{"compound": "FePTe4", "space_group": "P2/m", "method": "ML-r2SCAN+rVV10", "reflectance trough wavelength [nm]": 568}
{"compound": "Rb3RuH7", "space_group": "Fmm2", "method": "ML-r²SCAN", "birefringence magnitude": 0.029}
{"compound": "Al2 Cu2 O3 Te1", "space_group": "C2", "system": "copper vacancy (V_Cu), Δμ at the growth limit of lowest defect ΔHf", "method": "ML-r2SCAN with HSE06 band edges", "remark": "further charges may be stable", "formation energy at the VBM for charge state 0 [eV]": 0.82}
{"compound": "Ca6 Cr3 Ga3 In1 Ni2", "space_group": "R-3m", "method": "ML-r²SCAN", "reflectance at 550 nm [%]": 52.1}
{"compound": "Co0.57B0.31Al0.12 glass", "method": "ML-r²SCAN", "remark": "a learned potential made the glass", "⟨CN⟩": 11.8}
{"compound": "manganese cobalt bismuth antimonide Mn7CoBi4Sb4", "space_group": "Pmmm", "method": "ML-r²SCAN", "root-mean-square Fermi velocity [×10⁵ m/s]": 6.07}
{"compound": "Rh2IrGa3", "space_group": "P4/mmm", "method": "ML-r²SCAN", "longitudinal wave velocity [km/s]": 5.12}
{"compound": "Ag3 Ba15 Re4 V3 Zn13", "space_group": "P3m1", "method": "ML-r²SCAN", "electronic density of states at the Fermi level N(EF) [per eV per atom]": 0.568}